formula, space group, case, method, remark, result
ScTi2VO6, P1, "O migration by the vacancy mechanism, charge: -2, path: the easiest", ML-r²SCAN+U on a learned potential's paths, -, diffusion energy barrier 1.22 eV
a-Si₀.₄₄P₀.₃₇Al₀.₁₉O₂.₀₉, -, -, ML-r2SCAN, a learned potential made the glass, static dielectric constant 4.24